{"compound": "tetragonal Ba2OTe(001) grown on hexagonal MoS2(0001)", "method": "ML-r²SCAN+rVV10 with HSE06 band edges", "VBO (film relative to the substrate) [eV]": 0.74}
{"compound": "cubic SiGe(110) grown on rhombohedral LiCoO2(0001)", "method": "ML-r²SCAN+rVV10 with HSE06 band edges", "VBO (film relative to the substrate) [eV]": 1.50}
{"compound": "triclinic Te3SeO8(001) grown on cubic SrTiO3(100), fit 2", "method": "ML-r²SCAN+rVV10 with HSE06 band edges", "VBO (film relative to the substrate) [eV]": -0.16}
{"compound": "P42/mnm MgSb2O6(001) on R-3 MnTiO3(0001)", "method": "ML-r²SCAN+rVV10 with HSE06 band edges", "VBO (film relative to the substrate) [eV]": -1.08}
{"compound": "cubic KZnF3(100) grown on monoclinic BiVO4(010)", "method": "ML-r²SCAN+rVV10 with HSE06 band edges", "VBO (film relative to the substrate) [eV]": -1.02}
{"compound": "tetragonal KGa3(112) grown on monoclinic ZnAs2(100)", "method": "ML-r²SCAN+rVV10 with HSE06 band edges", "VBO (film relative to the substrate) [eV]": 0.33}
{"compound": "orthorhombic perovskite NaMgF3(001) grown on cubic BaO(100)", "method": "ML-r²SCAN+rVV10 with HSE06 band edges", "VBO (film relative to the substrate) [eV]": -5.00}
{"compound": "orthorhombic OsP2(101) grown on trigonal Tm2O2S(0001), fit 2", "method": "ML-r²SCAN+rVV10 with HSE06 band edges", "remark": "4f levels left out", "VBO (film relative to the substrate) [eV]": 1.66}
{"compound": "P63/mmc YCuO2(10-10) on R-3m KPrO2(0001)", "method": "ML-r²SCAN+rVV10 with HSE06 band edges", "remark": "4f levels left out", "VBO (film relative to the substrate) [eV]": -2.58}
{"compound": "antifluorite K2S(111) grown on orthorhombic P(010)", "method": "ML-r²SCAN+rVV10 with HSE06 band edges", "VBO (film relative to the substrate) [eV]": -0.43}
{"compound": "tetragonal SrWO4(001) grown on cubic InAs(110)", "method": "ML-r²SCAN+rVV10 with HSE06 band edges", "VBO (film relative to the substrate) [eV]": -3.62}
{"compound": "SiO2(110) (I-42d) grown on spinel MgSc2S4(110)", "method": "ML-r²SCAN+rVV10 with HSE06 band edges", "VBO (film relative to the substrate) [eV]": -3.04}
{"compound": "rhombohedral KErS2(10-14) grown on pyroxene-type BiGaO3(001)", "method": "ML-r²SCAN+rVV10 with HSE06 band edges", "remark": "4f levels left out", "VBO (film relative to the substrate) [eV]": 1.05}
{"compound": "cubic Ba2MgWO6(110) grown on cubic CaO(100)", "method": "ML-r²SCAN+rVV10 with HSE06 band edges", "VBO (film relative to the substrate) [eV]": -1.06}
{"compound": "Pnma BaBr2(001) on R-3m TlSbTe2(10-14)", "method": "ML-r²SCAN+rVV10 with HSE06 band edges", "VBO (film relative to the substrate) [eV]": -2.41}
{"compound": "α-B6O(01-12) grown on tetragonal CuInSe2(101)", "method": "ML-r²SCAN+rVV10 with HSE06 band edges", "VBO (film relative to the substrate) [eV]": -0.62}